At the ML-r2SCAN+U level, Fe₂Al₂YLa₃O₁₂ [C2/c, #15] shows a hole effective mass of 3.3 m_e.
At the ML-r2SCAN+rVV10 level, BaSi₂PbF₁₂ [P3̄m1, #164] shows a hole effective mass of 4.2 m_e.
At the ML-r2SCAN+rVV10 level, Zr₂Mg₃CaAs₄Se₁₄ [Cm, #8] shows a hole effective mass of 0.89 m_e.
According to ML-r2SCAN+rVV10, Ba3GeP4 [Pnma] has a hole effective mass of 0.78 m_e.
According to ML-r2SCAN, cadmium magnesium iron hydride (CdMg₂FeH₈) [P3̄m1, #164] has a hole effective mass of 6.2 m_e.
According to ML-r2SCAN, Hg₁₂Cd₃Te₆S₂O₃₉ [Amm2, #38] has a hole effective mass of 4.7 m_e.
According to ML-r2SCAN+rVV10, C₁₆H₁₄As₂O₁₀ [P312, #149] has a hole effective mass of 6.4 m_e.
According to ML-r2SCAN, Gd₅As₂O₁₀Cl [C2/m, #12] has a hole effective mass of 6.4 m_e.
At the ML-r2SCAN+rVV10 level, La5In5Se6S4 [Amm2] shows a hole effective mass of 0.36 m_e.
According to ML-r2SCAN+U, manganese iron molybdenum oxide (Mn₄Fe₃MoO₁₀) [P1̄, #2] has a hole effective mass of 7.9 m_e.
At the ML-r2SCAN+rVV10 level, C₂₈H₂₈Br₂N₂O₁₂ [C222, #21] shows a hole effective mass of 8.9 m_e.
According to ML-r2SCAN+rVV10, K3ThInGa4Cl15 [P1] has a hole effective mass of 7.1 m_e.
At the ML-r2SCAN level, Ca₃C₃Te [P6̄m2, #187] shows a hole effective mass of 0.62 m_e.
At the ML-r2SCAN+rVV10 level, C19H24Cl2N2O9 [P1] shows a hole effective mass of 13.1 m_e.
According to ML-r2SCAN, without spin-orbit coupling, averaged at 300 K, over all directions, Zn₈Al₉Na₃K₂As₁₂P₄ [P4̄2m, #111] has an average effective mass of holes of 0.60 m_e.
At the ML-r2SCAN level, LaSrSbO₅ [C2/c, #15] shows a hole effective mass of 2.95 m_e.